# Estimates from a network trained on simulations for real and hypothetical materials

1. ZnCd₂Li₆Si₃Se₁₂ (I4̄, #82): ML-r2SCAN+rVV10 predicted band gap 2.89 eV
2. CoTi₃Ce₂Si₄B₄ (P6/mmm, #191): ML-DFT-r2SCAN predicted band gap 0.00 eV
3. AlMoTi₂ (P4/mmm, #123): ML-DFT-r2SCAN predicted band gap 0.00 eV
4. Tl₆Sr₇Te₇S₃ (P1̄, #2): ML-DFT-r2SCAN predicted band gap 1.61 eV